* Hf2Mg10Ti3Au9N6 (C2, no. 5): ML-DFT (r2SCAN) shear modulus 54 GPa
* BaSr3Sn2 (Pmc21, no. 26): ML-DFT (r2SCAN) bulk modulus 26 GPa
* amorphous AlTaON (31.6 at.% Al, 8.9 at.% Ta, 39.3 at.% O and 20.2 at.% N): ML-r²SCAN with HSE06's shift (remark: a learned potential made the glass; this method failed a lab check) predicted Tauc gap 4.0 eV
* NbTiCSb (P63mc, no. 186): ML-DFT (r2SCAN) predicted band gap 0.0 eV
* PbTiO3/CaSn0.5Ge0.5O3 heterojunction, pseudomorphic on Ba0.5Pb0.5Zr0.5Sn0.5O3(001): an ML model of a dielectric-dependent hybrid with spin–orbit coupling (remark: this method failed a lab check) hole barrier from the first layer into the second 1.5 eV
* In2TeS4 (P42/mcm, no. 132): ML-DFT (r2SCAN) mean electron effective mass 0.4 electron masses
* LaTiSbO6 (P-31c, no. 163): ML-DFT (r2SCAN) bulk modulus 144 GPa
* RaAuF5 (P-1, no. 2), (01-1) surface plane, from the bulk band edges: ML-hybrid DFT (HSE06) ionization potential 9.1 eV
* In0.125Ga0.875As/AlAs0.75P0.25 heterojunction, pseudomorphic on GaAs(001): ML-HSE06 with spin–orbit coupling (remark: this method failed a lab check) hole barrier from the first layer into the second 0.7 eV
* VPtMg (F-43m), Mg migration by the interstitial mechanism, path: the easiest: ML-r²SCAN on a learned potential's paths migration barrier 0.4 eV
* Sc5Te4Rh15S6 (Cmcm, no. 63): ML-DFT (r2SCAN) predicted band gap 0.0 eV
* amorphous indium titanium magnesium zinc oxide (In0.38Ti0.31Mg0.29Zn0.02O1.5): ML-DFT (r2SCAN) (remark: a learned potential made the glass) static dielectric constant 18